trigonal ZrYSbO6 in P312
functional: ML-PBE0
predicted band-gap energy: 6.03 eV

monoclinic MnTaSe4 in P2/m
functional: ML-HSE06
predicted band-gap energy: 0.00 eV

orthorhombic YDy3Se2 in Immm
functional: ML-HSE06
remark: 4f levels left out
predicted band-gap energy: 0.00 eV

tetragonal SnBe7Ag16Si8Te32 in P-4
functional: ML-HSEsol
predicted band-gap energy: 0.88 eV

Ca(NH3)2Cl2 in Cmm2
functional: ML-HSE06
predicted band-gap energy: 6.42 eV

monoclinic Al6Sr4O13 in C2
functional: an ML model of an optimally tuned hybrid with spin-orbit coupling
predicted band-gap energy: 6.68 eV

tetragonal WAg2Se2O2 in I-42m
functional: ML-HSE06
predicted band-gap energy: 1.64 eV

orthorhombic Al2MgSiP4 in Pmc2_1
functional: ML-HSE06
predicted band-gap energy: 2.38 eV

hexagonal Al3Ag6La2 in P-62m
functional: ML-HSE06
predicted band-gap energy: 0.00 eV

BaLaSb in I4/mmm
functional: ML-HSE06
predicted band-gap energy: 0.00 eV

MnTeS4 in P2/m
functional: ML-HSE06
predicted band-gap energy: 0.06 eV

hexagonal CrAgSrSe3 in P6_3
functional: ML-HSE06
predicted band-gap energy: 1.04 eV

orthorhombic GaCdCsAs2 in Pnma
functional: ML-HSE06+D3
predicted band-gap energy: 0.65 eV

monoclinic GaIn3P4 in C2/c
functional: ML-HSE06
predicted band-gap energy: 1.52 eV

monoclinic Hg2SrO2I2 in P2_1/m
functional: an ML model of an optimally tuned hybrid with spin-orbit coupling
predicted band-gap energy: 3.24 eV

orthorhombic GaNi3As3 in Pnma
functional: ML-HSE06
predicted band-gap energy: 0.00 eV

rhombohedral MgTeS in R3m
functional: ML-HSE06+D3
predicted band-gap energy: 0.20 eV

monoclinic BaCa2Sb2O8 in C2/m
functional: ML-HSE06
predicted band-gap energy: 4.18 eV

K3Na12Sc2Cl21 in C2/m
functional: ML-HSE06
predicted band-gap energy: 5.74 eV

monoclinic FeGd15Ca8O32 in C2/m
functional: ML-HSE06
predicted band-gap energy: 3.85 eV

orthorhombic Mg14CuSrO16 in Pmmm
functional: ML-HSE06
predicted band-gap energy: 3.08 eV

orthorhombic Nb3MgN4 in Cmmm
functional: ML-HSE06
predicted band-gap energy: 0.00 eV

triclinic Gd2H18C12S9O9 in P-1
functional: ML-HSE06
predicted band-gap energy: 3.80 eV

tetragonal Li3SbO3 in P4_2/mnm
functional: ML-HSE06
predicted band-gap energy: 4.09 eV